Estimated by a model fitted to DFT

formula, theory, remark, separation work [J/m2]
Cu₃Au(111) coating on Mo-terminated Mo₃Si(001), ML-r2SCAN+rVV10, "this method has passed no lab check, and failed one on pairs that react", 3.27